Surrogate-model predictions

InS (100) with an YZn (110) overlayer by ML-r2SCAN+rVV10 (remark: this method failed a lab check: work of separation) → separation work 1.9 J/m^2
Cmcm BaPd(111) on P63/mmc Lu(10-10) by ML-r2SCAN+rVV10 → separation work 2 J/m^2
P21/m MoTe2(001) on P63/mmc MnSb(10-11) by ML-r2SCAN+rVV10 → separation work 0.7 J/m^2
C54-structured TiSi2 (001) with a TiAl (101) overlayer by ML-r2SCAN+rVV10 (remark: this method has passed no lab check, and failed one on pairs that react) → ideal work of separation (W_sep) 3.8 J/m^2
Cu3NbSe4 (100) with a Si (100) overlayer by ML-r2SCAN+rVV10 → separation work 0.8 J/m^2
Cu (110) with a Pd4S (001) overlayer by ML-r2SCAN+rVV10 → separation work 3.6 J/m^2
Ti2GaN (0001) with a Ni3P (110) overlayer by ML-r2SCAN+rVV10 → separation work 4.6 J/m^2
P4/mmm TiAl(001) on Imma NiFe2O4(100) [spinel (110)] by ML-r2SCAN+rVV10 (remark: this method failed a lab check: work of separation) → separation work 3.9 J/m^2
RuAl(110) on Li2O(111) (antifluorite structure) by ML-r2SCAN+rVV10 (remark: this method failed a lab check: a work of adhesion's change between two substrates) → ideal work of separation (W_sep) 0.7 J/m^2
CoAl2O4 (100) with a cubic CuI (100) overlayer by ML-r2SCAN+rVV10 → separation work 1 J/m^2
SrS2 (100) with an Al (111) overlayer by ML-r2SCAN+rVV10 (remark: this method failed a lab check: work of separation) → separation work 1.2 J/m^2
MgB2 (10-11) with a RuAl (100) overlayer by ML-r2SCAN+rVV10 → separation work 5 J/m^2
Fm-3m ZrB12(111) on P6/mmm SrPd5(10-10) by ML-r2SCAN+rVV10 → separation work 3.9 J/m^2
SnO (001) with a ZrNi3 (0001) overlayer by ML-r2SCAN+rVV10 (remark: this method failed a lab check: work of separation) → separation work 1.7 J/m^2
KHgF3 (100) with a HfC (100) overlayer by ML-r2SCAN+rVV10 (remark: this method failed a lab check: work of separation) → separation work 2.4 J/m^2
Cmcm ZrSi2(001) on P4/mmm Sr2Nb5O9(001) by ML-r2SCAN+rVV10 → separation work 1.3 J/m^2
TlErS2 (0001) with a Ru (0001) overlayer by ML-r2SCAN+rVV10 (remark: this method failed a lab check: work of separation) → separation work 0.9 J/m^2
Cd2GeAs4 (001) with a Sc2Se3 (001) overlayer by ML-r2SCAN+rVV10 → separation work 0.5 J/m^2
ZnTe (110) with a Gd3NbO7 (100) overlayer by ML-r2SCAN+rVV10 → separation work 1 J/m^2
hexagonal NbN (10-10) with a MoP (10-11) overlayer by ML-r2SCAN+rVV10 → separation work 2.6 J/m^2
Pm-3m PdCu3(100) on I-42m Cu2ZnGeS4(110) by ML-r2SCAN+rVV10 (remark: this method failed a lab check: work of separation) → separation work 1.3 J/m^2
AlAs (100) with a NaCl (110) overlayer by ML-r2SCAN+rVV10 → separation work 0.7 J/m^2
P4/mmm CoPt(101) on Pnnm PtO2(100) by ML-r2SCAN+rVV10 (remark: this method failed a lab check: work of separation) → separation work 3 J/m^2
Pb(111) on LaScO3(010) (orthorhombic perovskite structure) by ML-r2SCAN+rVV10 (remark: this method failed a lab check: a work of adhesion's change between two substrates) → ideal work of separation (W_sep) 1 J/m^2
BaMoO4 (001) with a ScAl3 (100) overlayer by ML-r2SCAN+rVV10 (remark: this method failed a lab check: work of separation) → separation work 1.2 J/m^2
hexagonal ZnS (10-10) with a TiAl (001) overlayer by ML-r2SCAN+rVV10 (remark: this method failed a lab check: work of separation) → separation work 2.8 J/m^2
YPt2 (110) with a Ti2O3 (01-12) overlayer by ML-r2SCAN+rVV10 → separation work 2.1 J/m^2
I4/mmm ZrAl3(001) on Pnma Sb2Se3(101) by ML-r2SCAN+rVV10 (remark: this method failed a lab check: work of separation) → separation work 1.3 J/m^2
DyNiSb (100) with a ScPdSb (100) overlayer by ML-r2SCAN+rVV10 → separation work 2.6 J/m^2
SrPd2 (100) with a HfSi (110) overlayer by ML-r2SCAN+rVV10 → separation work 2.6 J/m^2
CuS (0001) with a SrGa4 (101) overlayer by ML-r2SCAN+rVV10 → separation work 1.5 J/m^2
Pm-3n Nb3Pt(110) on Ibam Ba2ZnBi2(110) by ML-r2SCAN+rVV10 (remark: this method failed a lab check: work of separation) → separation work 1.6 J/m^2